Crystal, Symmetry, Functional, Result
V3Cr6CoSb2O24, P-1, ML-r2SCAN+U shifted to the HSE06 gap, refractive index at 589 nm 2.63
Ba2Cu6AgAl, R-3m, ML-r2SCAN, width of hyperbolic range 0.000 eV
Y5Pt6, Cmmm, ML-r2SCAN, absorption of a small sphere in water (400 to 700 nm) 14.0 μm²/μm³
V4Ti2Cr3, P-3m1, ML-r2SCAN, interband ε2 (1.25 eV) 29.1
Sr3Cr2SiHgS7, Cmcm, ML-r2SCAN + spin-orbit coupling, r2SCAN gap with the coupling 0.63 eV
BaY3Au3, Cmcm, ML-r2SCAN, interband ε2 (1.5 eV) 20.5
Sr8Bi4SeS, P2/m, ML-r2SCAN+rVV10, minimum lattice thermal conductivity 0.346 W/(m K)
ordered BaTe0.5Se0.5, Pmc21, ML-HSE06, estimated least direct gap 2.48 eV
Co18Cu13O42, P1, ML-r2SCAN+U shifted to the HSE06 gap, birefringence at long wavelengths 0.114
Cs4(HSeO4)2(H3AsO4)(SeO4), P21, ML-r2SCAN shifted to the HSE06 gap, onset of direct absorption at 10 per μm 7.12 eV
Ca2ZnSi2O7, P-421m, ML-r2SCAN, largest clamped film e31f 0.222 C/m²
SrCa2Al3Co3, C2/m, ML-r2SCAN, highest plasma frequency 2.97 eV
Ni3Al4O9, I-43m, ML-r2SCAN, mean phonon frequency 442 cm-1
Fe8Pt, I4/mmm, ML-r2SCAN, interband ε2 (1.25 eV) 25.2
Zr2ScPd14Ru4Au14, P-3m1, ML-r2SCAN, reflectance (dip in reflectance) 55.4 %
YPdHg, P-62m, ML-r2SCAN, highest plasma frequency 4.42 eV